Estimated by a model fitted to DFT

According to ML-predicted r2SCAN+rVV10, F-43m AgI(111)A covered by Fd-3m YPt2(111) (remark: this method failed a lab check: work of separation) has a work of separation per unit area of 1.6 J/m².

At the ML-predicted r2SCAN+rVV10 level, I41/a SrZnF4(101) covered by P63/mmc Ti(0001) (remark: this method failed a lab check: work of separation) shows a work of separation per unit area of 2.5 J/m².

At the ML-predicted r2SCAN+rVV10 level, I-42d CuGaSe2(101) covered by Fm-3m Fe3Al(110) (remark: this method failed a lab check: work of separation) shows a work of separation per unit area of 1.8 J/m².

According to ML-predicted r2SCAN+rVV10, P63/mmc PdTe(0001) on F-43m NiMnSb(111) has a work of separation per unit area of 3 J/m².

According to ML-predicted r2SCAN+rVV10, P6/mmm TiB2(0001) covered by Fddd TiGe2(010) has a work of separation per unit area of 4.5 J/m².

At the ML-predicted r2SCAN+rVV10 level, Fm-3m NiSi2(111) covered by Pa-3 PdSb2(110) shows a work of separation per unit area of 1.7 J/m².

At the ML-predicted r2SCAN+rVV10 level, Fm-3m LaS(100) on Pm-3m YPt3(100) shows a work of separation per unit area of 3.3 J/m².

According to ML-predicted r2SCAN+rVV10, Fm-3m K2O(110) covered by I4/mcm Hf2Si(001) (remark: this method failed a lab check: work of separation) has a work of separation per unit area of 1.5 J/m².

According to ML-predicted r2SCAN+rVV10, Cmc21 WP2(010) on P42/mnm ZnF2(110) (remark: this method failed a lab check: work of separation) has a work of separation per unit area of 0.3 J/m².

At the ML-predicted r2SCAN+rVV10 level, P3221 SiO2(10-10) covered by P4/mmm PdHg(110) (remark: this method failed a lab check: work of separation) shows a work of separation per unit area of 1.5 J/m².

At the ML-predicted r2SCAN+rVV10 level, P212121 KAs(001) covered by C2/m Pt3Si(110) (remark: this method failed a lab check: work of separation) shows a work of separation per unit area of 0.9 J/m².

According to ML-predicted r2SCAN+rVV10, R-3 Ba2BiSbO6(10-14) covered by P4/mmm TiAlN2(110) [rock salt (100)] (remark: this method failed a lab check: work of separation) has a work of separation per unit area of 1.8 J/m².

According to ML-predicted r2SCAN+rVV10, Im-3m W(110) covered by Fm-3m Co2FeSi(110) has a work of separation per unit area of 5 J/m².

At the ML-predicted r2SCAN+rVV10 level, Pnma LaLuO3(100) covered by P63/mcm Zr5Al3C(10-10) (remark: this method failed a lab check: work of separation) shows a work of separation per unit area of 1.9 J/m².

According to ML-predicted r2SCAN+rVV10, I4/mcm W2B(101) covered by Fm-3m Au(100) has a work of separation per unit area of 3.6 J/m².

At the ML-predicted r2SCAN+rVV10 level, Pm-3m Ca3SnO(110) covered by P213 RhSi(110) (remark: this method failed a lab check: work of separation) shows a work of separation per unit area of 2 J/m².